Values estimated by a neural network:

Formula; Space group; System; Method; Remark; Result
RuAl (110) on top of scheelite-structured LiYF4 (101); -; -; ML-r2SCAN+rVV10; this method failed a lab check; reversible work per unit area to separate the interface into two free surfaces 0.49 J/m2
Lu6GaNi2Te14Mo; P6_3, hexagonal; at a temperature of 300 K; ML-DFT-r2SCAN; -; lattice thermal conductivity κ_l in the absence of isotopic disorder 0.71 W/mK